Within ML-r2SCAN+rVV10, hexagonal TaSi2(0001)/cubic TiC(100) is found to have a work function difference (TaSi2 minus TiC) of -0.34 eV. hexagonal MgB2(10-11)/antifluorite Ir2P(111), coincidence cell 4 was studied in ML-r2SCAN+rVV10, where its work function difference (MgB2 minus Ir2P) equals -1.41 eV. Cmcm Pd3S(001) on I4/mcm W5Si3(110), fit 4 was studied in ML-r2SCAN+rVV10, where its work function difference (Pd3S minus W5Si3) equals 0.06 eV. P63/mmc Ti2GaN(0001) on Pm-3m ThRh3(111) was studied in ML-r2SCAN+rVV10, where its work function difference (Ti2GaN minus ThRh3) equals 1.03 eV.